Approximate values from a learned model for real and hypothetical materials (not simulated directly):

## TmHgPO [P4/nmm], (1 0 1) slab
ML-r2SCAN results
surface energy γ: 0.7 J/m2